| Formula | Symmetry | System | Method | Remark | Result |
|---|---|---|---|---|---|
| hexagonal Cs2Se2 | P-62m | chlorine on the selenium site (ClSe) | ML-HSE06 | further charges may be stable | transition level above valence band (+1/0) 0.56 eV |
| monoclinic Mg2In6Sn | P2/c | (1 0 -1) surface | ML-r2SCAN+rVV10 | - | surface energy 0.56 J/m2 |
| Cu(111) [Fm-3m] grown on Ta3AlC2(0001) [P63/mmc] | - | - | ML-r2SCAN+rVV10 | this method failed a lab check | work of separation 4.42 J/m² |
| triclinic ZnGa2TeSe3 | P1 | gallium on the tellurium site (GaTe) | ML-HSE06 | further charges may be stable | transition level above valence band (+1/0) 1.15 eV |
| KNbO3–Ba0.5Pb0.5Sn0.25Ti0.75O3 heterointerface grown on K0.5Na0.5TaO3(001) | - | - | an ML model of a dielectric-dependent hybrid + spin-orbit coupling | this method failed a lab check | electron barrier from the first layer into the second 0.47 eV |
| monoclinic C6H6Cl2AlN2S2 | C2/c | (0 0 1) surface, from the bulk band edges | ML-HSE06 | - | ionization energy 6.52 eV |
| Mn7V24Ge | P4/nbm | (100) surface | ML-r2SCAN | - | adsorption energy of H by r2SCAN -1.05 eV |
| non-crystalline (SiO2)0.561(Sc2O3)0.223(Y2O3)0.216 | - | - | ML-r2SCAN | a learned potential made the glass | estimated gap with tail states 4.43 eV |
| monoclinic SeOClF | P21 | - | ML-HSE06 | - | electronic permittivity 2.92 |
| orthorhombic GeAsSe | Pnna | phosphorus on the selenium site (PSe), growth conditions giving the lowest defect formation energy | ML-r2SCAN+rVV10 with HSE06 band edges | further charges may be stable | formation energy with Fermi level in mid gap 0.94 eV |
| crystalline Co3Ti gate electrode on ZrO2 | - | - | ML-r2SCAN | a learned potential made the glass | unrelaxed work of separation 3.34 J/m² |
| non-crystalline Ge22Sb7Se64S7 | - | - | an ML model of a learned potential | - | density 4.01 g/cm³ |
| InAs/In0.5Ga0.5Sb on GaSb(001) | - | - | ML-HSE06 + spin-orbit coupling | this method failed a lab check | electron barrier from the first layer into the second 0.79 eV |
| BiOI monolayer contacted by Tl(0001) | - | - | ML-r2SCAN+rVV10 | - | unrelaxed work of separation 0.36 J/m² |
| tetragonal Ag3MnS4 | I-42m | - | ML-r2SCAN | - | shear modulus 9.7 GPa |
| Mo2Pa3O2N8H5 | Cm | carriers: electrons | ML-HSE06 with spin-orbit coupling where it matters, over all directions | - | mean electron effective mass 2.8 m_e |